# Output of a DFT surrogate (not simulated directly)

- crystalline HfTa/amorphous HfO2 interface, interfacial oxygen 4.5 nm⁻²: ML-r2SCAN meta-GGA (remark: a learned potential made the glass; this method failed a lab check) effective metal work function 3.63 eV
- amorphous Sb66Ag25Ge9 oxide: ML-r2SCAN meta-GGA (remark: a learned potential made the glass) low-frequency dielectric constant 16.6